{"formula": "Li₃TeSe₃Cl", "sg": "R3m", "xc": "ML-r2SCAN+rVV10", "hole effective mass m_p* [m0]": 1.16}
{"formula": "CsRbCoCl₄", "sg": "P2₁/m", "xc": "ML-r2SCAN+U+rVV10", "hole effective mass m_p* [m0]": 9.5}
{"formula": "Sr₄Ru₂WO₁₂", "sg": "R3m", "xc": "ML-DFT-r2SCAN", "hole effective mass m_p* [m0]": 3.7}
{"formula": "Cs₆ZnO₄", "sg": "P-43n", "xc": "ML-DFT-r2SCAN", "hole effective mass m_p* [m0]": 6.5}